Surrogate-model predictions

At the ML-estimated HSE06 level, B on Hf's site next to Ba on Hf's site in monoclinic HfO2 in P21/c shows a pairing energy (positive = bound) for Fermi level at the host's own trapped hole's level of 0.99 eV.